Rough figures, taken from calculations and perturbed at random

Crystal, Space group, Case, Method, Remark, Result
diamond, -, 1NN complex of a vacancy left by a missing C atom with the H interstitial, approximate HSE06, -, binding energy of the pair in charge state -1 6.09 eV
monoclinic HfO2, P21/c, substitutional Ba on the Hf sublattice paired with interstitial F, approximate HSE06, Ba_Hf–F_i can rearrange into a lower defect; the host may rearrange around Ba_Hf(0); the host may rearrange around F_i(0); F_i can rearrange into a lower defect, association energy for Ba_Hf(0) + F_i(0) → Ba_Hf–F_i(0) 1.84 eV
monoclinic ZrO2, P21/c, Ge on Zr's site next to N on O's site, approximate HSE06, -, charge-conserving binding energy for Ge_Zr(0) + N_O(+4) → Ge_Zr–N_O(+4) 2.01 eV
α-Al2O3, R-3c, Ca_Al-Zn_Al pair, approximate HSE06, -, association energy for Ca_Al(-1) + Zn_Al(0) → Ca_Al–Zn_Al(-1) 0.43 eV
bixbyite Y2O3, -, Ge substituting for Y adjacent to one Si atom in place of a host Y atom, approximate HSE06, -, binding energy of the pair in charge state +2 0.86 eV
wurtzite GaN, -, 1NN complex of N at an interstitial site with Sn on the Ga sublattice, approximate HSE06, -, binding energy of the neutral pair 0.73 eV
Ge-I, -, complex of the As-on-Ge substitution and substitutional In on the Ge site at nearest-neighbour separation, approximate HSE06, -, complex binding energy with E_F at the conduction band's bottom 0.77 eV
zinc-blende GaAs, F-43m, nearest-neighbor pair of Si replacing an As atom and In substituting for Ga, approximate HSE06, -, reaction energy gain for In_Ga(0) + Si_As(-1) → In_Ga–Si_As(-1) -0.22 eV
4H-SiC, P63mc, Sc_Si substitutional defect directly beside one Mg atom in place of a host Si atom, approximate HSE06, -, binding energy (Fermi level at the conduction band's bottom) -0.81 eV
α-quartz SiO2, -, boron in place of one silicon atom paired with carbon on the oxygen site, approximate HSE06, -, E_B (neutral) 3.8 eV
romarchite (SnO), -, N at an O site paired with a missing O atom, approximate HSE06, -, "complex binding energy, N_O(-1) + v_O(+2) → N_O–v_O(+1) 0.63 eV"
zinc-blende InP, -, Mg_In-Se_P pair, approximate HSE06, -, binding energy with pair and constituents neutral 2 eV